Machine-learning estimates, not calculations

ML-predicted r2SCAN predicts that the H_Si–V_Si complex with charge -1 in SiC (3C) has an energy barrier for diffusion (excluding formation) of 4.7 eV.